Estimates, from a fitted model

For each compound: ML-estimated resistivity [μΩ cm]; ML-estimated hardness [GPa]; ML-estimated highest phonon frequency [meV]; ML-estimated thermal conductivity κ [W m⁻¹ K⁻¹]; ML-estimated Debye temperature [K]
Pr1 Rh2 Sb2 = 76 4.47 27.8 12.0 249
Sn1 Y1 = 38.9 2.56 21.4 22.4 281
Al1 Ce1 Ni4 = 52 6.9 44.9 9.6 371
Nb3 S4 = 325 5.9 52.0 3.27 349
NbGa2 = 65 5.5 35.4 15.7 390
Hf2 In1 N1 = 40.0 3.72 62.4 23.0 338
ZrInWN = 85 5.5 64.8 14.1 312
Cu2 Ge1 Zn1 = 14.1 3.31 27.2 54 283
B18 Gd1 Hf1 = 35.9 24.2 136 30.7 795
LaRhAsO = 331 5.1 54.7 5.1 307
Ce3 S1 = 163 1.44 28.2 4.55 201
HfP = 52 9.2 44.2 22.8 347
B2 Eu1 Pt2 = 78 8.6 83.4 15.5 251
Sb3W2 = 189 4.59 29.8 5.7 270
Mg$_{0.99}$Ga$_{0.01}$In$_{2}$ = 12.9 0.92 21.6 59 175
Tm$_{2.3}$Tb$_{1.7}$Sb$_{3}$ = 83 3.17 23.4 10.5 226
Mg(GaSn)2 = 51 2.09 26.4 16.0 222
Mn2 O1 Ta4 = 93 11.2 62.7 8.0 294
Pd$_{0.75}$Au$_{3.25}$ = 3.62 1.51 19.6 203 188
B4 Ho1 Ir4 = 120 14.0 94.6 9.8 309
LaRh2Si2 = 56 7.7 47.3 19.1 362
Ge2 Nb2 Yb1 = 76 7.1 36.4 11.3 294
EuNiSi3 = 50.0 7.3 48.0 19.8 403
NdSiNi = 166 5.2 41.3 7.2 268